ML-r²SCAN gives SiPt8 in I4/mmm a C<sub>66</sub> of 45.2 GPa.

ML-r²SCAN gives Y<sub>5</sub>Zr<sub>2</sub>Cu<sub>12</sub>Ge in Fmmm a solar absorptance of an opaque sample of 37.1 %.